Estimates for ideal, clean interfaces

crystal; functional; remark; work of separation [J/m²]
tetragonal Mo3B2(201) grown on rhombohedral Ba2NF(10-14); surrogate r2SCAN+rVV10; this method failed a lab check: work of separation; 1.7
orthorhombic SrCaSn(100) grown on rhombohedral B(01-12); surrogate r2SCAN+rVV10; -; 2.1
Pt(111) on SrF2(111) (fluorite structure); surrogate r2SCAN+rVV10; this method failed a lab check: a work of adhesion's change between two substrates; 0.6
trigonal Sc2C(0001) grown on cubic PbS(100); surrogate r2SCAN+rVV10; this method failed a lab check: work of separation; 2.6
Pnma FeB(210) on P4/nmm BaZrN2(001); surrogate r2SCAN+rVV10; this method failed a lab check: work of separation; 1
hexagonal Ti(0001) grown on tetragonal SnO2(101); surrogate r2SCAN+rVV10; this method failed a lab check: work of separation; 6.4
tetragonal Zr2Si(211) grown on tetragonal In(001); surrogate r2SCAN+rVV10; -; 2.1
P63/mcm Hf5Ge3(10-10) on P63/mmc Ru(10-11); surrogate r2SCAN+rVV10; -; 5.2
tetragonal Pb2ZrTiO6(100) [perovskite (110)] grown on hexagonal WSe2(0001); surrogate r2SCAN+rVV10; -; 0.4
trigonal Ni2In3(0001) grown on orthorhombic Ag5SbS4(110); surrogate r2SCAN+rVV10; this method failed a lab check: work of separation; 1.3
rhombohedral Pt3Te4(0001) grown on orthorhombic W2C(101); surrogate r2SCAN+rVV10; -; 2.3
cubic ScPd3(100) grown on cubic TiIr3(111); surrogate r2SCAN+rVV10; -; 4.2
trigonal Zr5Te6(11-20) grown on cubic Mo3Si(100); surrogate r2SCAN+rVV10; -; 2.9
Os(0001)/MnP-structured NiGe(011) stack; surrogate r2SCAN+rVV10; this method has passed no lab check, and failed one on pairs that react; 3.1
TaN(10-10) (P-6m2) grown on tetragonal MgGeP2(101); surrogate r2SCAN+rVV10; this method failed a lab check: work of separation; 1
Rh(001)/scheelite-structured LiYF4(112) stack; surrogate r2SCAN+rVV10; this method failed a lab check: a work of adhesion's change between two substrates; 0.6
monoclinic MoO2(10-1) grown on rhombohedral Ti5Al2C3(0001); surrogate r2SCAN+rVV10; -; 4.2
orthorhombic Mo2C(101) grown on cubic ThRh3(111); surrogate r2SCAN+rVV10; -; 3.8
hexagonal Nb2AlC(0001) grown on tetragonal CoSn2(101); surrogate r2SCAN+rVV10; -; 3.5
hexagonal Zr2InN(10-10) grown on GaSe(0001) (P-6m2); surrogate r2SCAN+rVV10; this method failed a lab check: work of separation; 0.6
I41/a CaMoO4(112) on P63mc CdSe(10-10); surrogate r2SCAN+rVV10; -; 0.6
tetragonal ZnAl2Se4(001) grown on tetragonal SrWO4(001); surrogate r2SCAN+rVV10; -; 1
orthorhombic Y4C5(100) grown on cubic Co2MnSi(110); surrogate r2SCAN+rVV10; -; 2
cubic YbHg(111) grown on cubic V(110); surrogate r2SCAN+rVV10; -; 2.5
hexagonal BeO(11-20) grown on hexagonal CdS(10-10); surrogate r2SCAN+rVV10; -; 0.3
cubic Ir2P(111) grown on orthorhombic Pt3Ge2(100); surrogate r2SCAN+rVV10; -; 3.4
cubic CuI(110) grown on tetragonal HfO2(001); surrogate r2SCAN+rVV10; -; 0.2
tetragonal Sn(101) grown on tetragonal TiAl3(001); surrogate r2SCAN+rVV10; -; 2.4
P-6m2 NbN(10-11) on I4/mmm Pt2Si(112); surrogate r2SCAN+rVV10; -; 3.5
hexagonal Ru(10-10) grown on cubic ThGe(100); surrogate r2SCAN+rVV10; -; 4
cubic HfO2(111) grown on tetragonal CaCrO4(100); surrogate r2SCAN+rVV10; -; 1
hexagonal Ti2GaN(0001) grown on cubic KF(100); surrogate r2SCAN+rVV10; this method failed a lab check: work of separation; 0.3